| formula | symmetry | theory | largest effective e31 of a substrate-clamped film [C m⁻²] |
|---|---|---|---|
| La₆Ce₂TlCuO₁₅ | C2, No. 5 | ML-r2SCAN+U and HSE06 | 0.6 |
| Na₃AsSe₄ | Pmn2₁, No. 31 | ML-r2SCAN meta-GGA | 0.5 |
| BaSr₆Be₈Al₆Ge₂O₂₈ | Pmn2₁, No. 31 | ML-r2SCAN meta-GGA | 0.36 |
| Ir₂O₂F₃ | Cc, No. 9 | ML-r2SCAN+U and HSE06 | 0.6 |
| SrAg2SnSe2S2 | C2 | ML-r2SCAN meta-GGA | 0.5 |
| Lu₂CuBTe₄Se | Cc, No. 9 | ML-r2SCAN meta-GGA | 0.31 |
| MgSn₃Se₄ | Pm, No. 6 | ML-r2SCAN+rVV10 and r2SCAN | 0.6 |
| In₂Mn₂O₇ | P1, No. 1 | ML-r2SCAN+U and HSE06 | 0.9 |
| Ti3Cr7Ga8Mo7O50 | P21 | ML-r2SCAN+U and HSE06 | 0.33 |
| WZr₃Se₈ | P1, No. 1 | ML-r2SCAN+rVV10 and r2SCAN | 0.19 |
| La₄Cd₂Sn₃O₁₄ | P4₁22, No. 91 | ML-r2SCAN meta-GGA | 0.07 |
| CuHgAlTe3 | Cm | ML-r2SCAN+rVV10 and PBEsol+U | 0.14 |
| HfRhSb | F4̄3m, No. 216 | ML-r2SCAN meta-GGA | 0.25 |
| MgZnSiO4 | P4122 | ML-r2SCAN meta-GGA | 0.027 |
| Sr4SnTe5 | I4 | ML-r2SCAN+rVV10 and r2SCAN | 0.19 |
| ScSi₂P₃ | P6̄m2, No. 187 | ML-r2SCAN meta-GGA | 0.17 |